Approximate values: calculated results with some random noise added.

The approximate HSE06 hybrid DFT result for the transition level ε(5-/3-) measured from the VBM of a Ti–P defect pair (TiHf–PSi) in zircon-type hafnium(IV) silicate (remark: P_Si–Ti_Hf(-5) may not be converged) is about 6.99 eV.
We report the approximate HSE06 hybrid DFT transition level ε(2-/-) measured from the VBM for a vacancy of O next to interstitial H in monoclinic ZrO2 (P21/c) as about 5.33 eV.
[approximate HSE06 hybrid DFT] The transition level ε(2-/-) measured from the VBM for a vacancy of La next to a vacancy of O in hexagonal La2O3 (P-3m1) is about 4.7 eV.
The approximate HSE06 hybrid DFT result for the transition level ε(0/+) measured from the VBM of a vacancy–Zr defect pair (VN–ZrAl) in wurtzite aluminium nitride is about 2.42 eV.
Based on approximate HSE06 hybrid DFT, the transition level ε(0/+) measured from the VBM for a vacancy–As defect pair (VC–AsSi) in 4H-carborundum is estimated at 1.68 eV.
Method: approximate HSE06 hybrid DFT; property: transition level ε(+/2+) measured from the VBM; structure: a vacancy–Al defect pair (VMg–AlMg) in MgO (magnesium monoxide) (Fm-3m, #225); value: 0.3 eV.
For the transition level ε(-/0) measured from the VBM for a vacancy of Al next to a vacancy of N in wurtzite AlN (P63mc), the approximate r2SCAN meta-GGA value is about 1.5 eV.
At the approximate r2SCAN meta-GGA level, the transition level ε(2+/3+) measured from the VBM for a Ti–N defect pair (TiHf–NO) in HfSiO4 (hafnium(IV) silicate) (I41/amd, #141) is about 0.52 eV.
Note that the approximate r2SCAN meta-GGA transition level ε(-/0) measured from the VBM for a H–Zr defect pair (H_i–Zr_Al) in 2H-aluminium nitride is 4.8 eV.
Based on approximate HSE06 hybrid DFT, the transition level ε(3-/-) measured from the VBM for C on O's site next to Sc on Hf's site in HfZrO4 (Pc, an ordered alloy) is estimated at about 3.82 eV.
The approximate HSE06 hybrid DFT prediction for the transition level ε(2-/0) measured from the VBM of a Si–N defect pair (SiSc–NO) in C-type scandium(III) oxide is 5.7 eV.
In approximate HSE06 hybrid DFT, the transition level ε(0/+) measured from the VBM associated with Ga on Zr's site next to interstitial F in monoclinic ZrO2 (P21/c) (remark: Ga_Zr–F_i(+1) can rearrange into a lower defect; a lower state of Ga_Zr–F_i(+1) may be missing) is 1.02 eV.
For interstitial H (H_i) in zincblende SiGe (an ordered alloy), approximate r2SCAN meta-GGA gives the transition level ε(-/+) measured from the VBM as -0.2 eV.
The transition level ε(4-/2-) measured from the VBM that approximate HSE06 hybrid DFT assigns to Ge on Zr's site next to Ge on Zr's site in monoclinic ZrO2 (P21/c) is about 4.1 eV.
With approximate HSE06 hybrid DFT, the transition level ε(0/+) measured from the VBM for an O–Mg defect pair (ON–MgB) in h-boron nitride is about 1.12 eV.
If approximate PBE0 is used for Al on La's site next to Y on La's site in hexagonal La2O3 (P-3m1), the resulting transition level ε(-/0) measured from the VBM is 5.0 eV.
In the approximate r2SCAN meta-GGA description of a Hf–F defect pair (HfAl–FO) in α-aluminium oxide, the transition level ε(-/0) measured from the VBM is about 5.6 eV.
The approximate r2SCAN meta-GGA prediction for the transition level ε(-/0) measured from the VBM of a Hf–F defect pair (HfY–FO) in cubic yttrium(III) oxide (Ia-3, #206) is about 4.86 eV.
